crystal  symmetry  case  theory  remark  result
TiS  P-6m2  migration of the sulfur interstitial, path: the easiest  ML-r2SCAN on a learned potential's paths  -  diffusion energy barrier 2.1 eV
KNbO3/YInO3 heterostructure on a (001) CaTiO3 substrate  -  -  an ML model of a dielectric-dependent hybrid+SOC  this method failed a lab check  VBO (first layer relative to the second layer) -0.3 eV
SrY2S2F4  P1  -  ML-DFT (r2SCAN)  -  effective mass of electrons 0.9 mₑ
Cs3Y2NpSe6  C2/m  -  ML-r2SCAN+rVV10  -  mh 6 mₑ
Si-Ba-Ca-O glass (cation ratio Si:Ba:Ca = 68:19:13)  -  -  ML-r2SCAN+rVV10  a learned potential made the glass  density 3.2 g/cc
HfSi3GeO10  P-1  (-112)-oriented surface  ML-DFT (r2SCAN)  -  valence band maximum below the vacuum level 7.7 eV
Mg4AgGa  Cmmm  -  ML-DFT (r2SCAN)  -  plasma energy ħω_p 7.1 eV
bilayer GeBi2Se4  -  -  ML-r2SCAN+rVV10  this method failed a lab check  separation energy per unit area 0.30 J m-2
HfZr2N4  Pnma  V_N center  ML-DD-RSH-CAM  further charges may be stable  charge-state transition level (1+/0) referenced to the VBM 1.4 eV
IrZn2Sb  Pmn21  -  ML-DFT (r2SCAN)  -  plasma energy ħω_p 3.7 eV
PdCu3 on diamond(001)  -  -  ML-r2SCAN with HSE06 band edges  this method failed a lab check  electron injection barrier 4.4 eV
In0.5625Al0.4375As0.4375P0.5625/In0.25Al0.0625Ga0.6875As heterostructure on a (001) In0.25Al0.75As substrate  -  -  ML-HSE06+SOC  this method failed a lab check  CBO (second layer relative to the first layer) -0.5 eV
Rb2NaMnO4  P21/m  (10-1)-oriented surface  ML-r2SCAN+U+rVV10  -  valence band maximum below the vacuum level 3.4 eV
Pd(111)/Nb-terminated NbB2(0001) stack  -  -  ML-r2SCAN+rVV10  this method failed a lab check  interface separation energy 5.5 J m-2
glassy iron-tantalum-cobalt-carbon (74 at.% Fe, 10 at.% Ta, 5 at.% Co and 11 at.% C)  -  -  ML-DFT (r2SCAN)  a learned potential made the glass  ΔEf 0.2 eV per atom
amorphous Co82B9Mo9  -  -  ML-DFT (r2SCAN)  a learned potential made the glass  ΔEf 0.1 eV per atom
Ca2(OH)2ICl  P3m1  -  ML-DFT (r2SCAN)  -  effective mass of electrons 0.4 mₑ
Sc6Al8Zn3Ge3N20  P-1  at 300 K  ML-DFT (r2SCAN)  -  lattice thermal conductivity without isotope scattering 16 W m-1 K-1
Sc3ZrN4  Pm-3m  (100)-oriented surface  ML-r2SCAN+rVV10  -  surface energy σ 1.7 J m-2
InGa2AlO6  C2/c  (110) surface  ML-DFT (r2SCAN)  -  valence band maximum below the vacuum level 7.1 eV
Hf4Th2Mn2N11  Pm-3m  -  ML-DFT (r2SCAN)  -  B0 233 GPa
Zn15GeSn8O32  R3c  -  ML-r2SCANh  -  estimated band gap 1.4 eV
Ga2Si2BrCl  Cm  (010) surface  ML-r2SCAN+rVV10  -  surface energy σ 0.5 J m-2
K3YV2S8  Cmmm  (130) surface  ML-DFT (r2SCAN)  -  surface energy σ 0.2 J m-2
BaHfSeS2  P4/mbm  -  ML-DFT (r2SCAN)  -  high-frequency dielectric constant ε∞ (r2SCAN) 8
Pr4Pb5Ge4O22  P-1  -  ML-hybrid DFT (HSE06)  4f levels left out  estimated band gap 2.2 eV
Zn5Cu10Ge5Se8S12  P-1  -  ML-DFT (r2SCAN)  -  optical permittivity ε_opt 9
AgTa(AsO4)2  P-3m1  -  ML-HSE06 with spin-orbit coupling where it matters, over all directions  -  effective mass of electrons 0.7 mₑ
FeB4  Immm  V_Fe× center, Fe-rich  ML-DFT (r2SCAN)  -  ΔEf 1.8 eV
SmBe8Al3Pt8N4  R3m  neutral N vacancy, N-rich  ML-DFT (PBEsol)  -  ΔEf 2.6 eV
largely disordered Ni3Sr on amorphous Al2O3  -  -  ML-DFT (r2SCAN)  a learned potential made the glass; this method failed a lab check  EWF 3.4 eV
RuSb on 6H-SiC(000-1)  -  -  ML-r2SCAN with HSE06 band edges  this method failed a lab check  electron injection barrier 1.3 eV